{"compound": "V₃Mg₄C₂(0001)", "space_group": "R3̄m, #166", "method": "an ML model of the study of adsorption in HSE06 (starting from r2SCAN's structures)", "adsorption energy of O by HSE06 [eV]": -1.59}
{"compound": "Cu₃Cd₅FeO₉(001)", "space_group": "P1̄, #2", "method": "ML-RPBE", "adsorption energy of S by RPBE [eV]": 0.38}